Estimated by a model fitted to DFT

According to ML-estimated HSE06, a defect pair of interstitial vanadium and Ti-site Al in rutile TiO2 has an Eb for (Al_Ti–vanadium_i)[1+] from Al_Ti[1−] + vanadium_i[2+] (isolated defects minus complex) of 0.43 eV.
According to ML-HSE06, interstitial Si next to interstitial vanadium (V, which isn't a vacancy) in alpha-quartz SiO2 (space group P3221) has an Eb for Fermi energy at mid-gap (isolated defects minus complex) of 1.12 eV.
At the surrogate HSE06 level, a vacancy of Zr next to interstitial Ni in monoclinic ZrO2 (space group P21/c) (remark: shallow levels aren't counted) shows a (3−/4−) defect level above the top of the valence band of 4.39 eV.
At the ML-estimated HSE06 level, W_i diffusion in hexagonal GaN (space group P6_3mc) (wurtzite, q = +4) shows a migration barrier of 1.64 eV.
At the ML-HSE06 level, Mn on Hf's site next to W on Hf's site in HfZrO4 (space group Pc) (an ordered alloy) (remark: shallow levels aren't counted) shows a (3−/4−) defect level above the top of the valence band of 5.07 eV.
At the ML-predicted r2SCAN level, Re_i diffusion in cubic Si (space group Fd-3m) (diamond-cubic, q = 0) shows a migration barrier of 1.52 eV.
At the surrogate HSE06 level, Ga migration by the interstitial mechanism in In2O3 (space group Ia-3) (bixbyite, charge +3) shows a migration barrier of 1.06 eV.
At the ML-HSE06 level, a defect pair of an O-site vacancy and O-site As in rutile SnO2 (remark: shallow levels aren't counted) shows a (7+/5+) defect level above the top of the valence band of 0.34 eV.
At the estimated HSE06 level, a defect pair of O-site Te and Hf-site Sc in orthorhombic HfO2 (space group Pca2_1) (remark: shallow levels aren't counted) shows a (3+/1+) defect level above the top of the valence band of 1.5 eV.
According to surrogate HSE06, a defect pair of Ca-site Zn and Ca-site B in cubic CaF2 (space group Fm-3m) has an Eb for neutral defects (isolated defects minus complex) of 0.89 eV.
At the estimated HSE06 level, a defect pair of interstitial Fe and In-site Sn in monoclinic InGaZnO4 (space group P2/m) (ordered alloy phase) (remark: shallow levels aren't counted) shows a (2+/1+) defect level above the top of the valence band of 2.41 eV.
According to ML-estimated HSE06, O on P's site next to interstitial O in zinc-blende GaP (space group F-43m) has an Eb for (O_P–O_i)[1+] from O_P[1+] + O_i[0] (isolated defects minus complex) of 0.86 eV.
At the ML-predicted r2SCAN level, Ti_i diffusion in cubic SiC (space group F-43m) (3C, q = 0) shows a migration barrier of 2.27 eV.
At the ML-predicted HSE06 level, a defect pair of interstitial Mn and Si-site P in sinoite (Si2N2O) shows an Eb for neutral defects (isolated defects minus complex) of 2.58 eV.
At the ML-predicted r2SCAN level, Pt migration by the interstitial mechanism in YOF (space group R-3m) (rhombohedral, charge +1) shows a migration barrier of 1.69 eV.
At the estimated HSE06 level, a defect pair of interstitial C and Ga-site Hf in monoclinic Ga2O3 (remark: shallow levels aren't counted) shows a (3+/2+) defect level above the top of the valence band of 1.92 eV.
At the estimated HSE06 level, a defect pair of interstitial Fe and Al-site Mg in rhombohedral perovskite LaAlO3 shows an Eb for neutral defects (isolated defects minus complex) of 4.12 eV.
According to estimated HSE06, O on C's site next to interstitial Cr in C (space group Fd-3m) has an Eb for (O_C–Cr_i)[2+] from O_C[1+] + Cr_i[1+] (isolated defects minus complex) of 2.37 eV.
At the ML-estimated HSE06 level, a defect pair of In-site Re and In-site B in cubic InP (space group F-43m) shows an Eb for neutral defects (isolated defects minus complex) of -0.02 eV.
At the estimated HSE06 level, Ru_i diffusion in hexagonal MoS2 (space group P6_3/mmc) (bulk 2H, q = 0) shows a migration barrier of 1.38 eV.
At the ML-HSE06 level, a defect pair of interstitial Ni and Al-site Sc in corundum (Al2O3) shows an Eb for (Sc_Al–Ni_i)[2+] from Sc_Al[0] + Ni_i[2+] (isolated defects minus complex) of 0.25 eV.
At the surrogate HSE06 level, a defect pair of Mg-site Zr and Mg-site Sr in cubic MgO (space group Fm-3m) shows an Eb for (Sr_Mg–Zr_Mg)[1−] from Sr_Mg[0] + Zr_Mg[0] + e⁻ (isolated defects minus complex) of 0.24 eV.
At the surrogate HSE06 level, As on Te's site next to Mg on Zn's site in ZnTe (space group F-43m) (remark: shallow levels aren't counted) shows a (1+/0) defect level above the top of the valence band of 0.09 eV.
According to ML-predicted HSE06, a defect pair of interstitial Na and Y-site Be in cubic Y2O3 (space group Ia-3) (remark: shallow levels aren't counted) has a (1+/0) defect level above the top of the valence band of 1 eV.